Machine-learning estimates, not calculations

W$_2$C (101) (Pbcn) deposited on MoSi$_2$ (101) (I4/mmm) was studied in ML-estimated r²SCAN+rVV10, where its work of separation (WoS) equals 3.99 J/m².
YCu$_5$ (10$\bar{1}$0) (P6/mmm) deposited on NbSi$_2$ (0001) (P6$_2$22) was studied in ML-estimated r²SCAN+rVV10, where its work of separation (WoS) equals 3.31 J/m².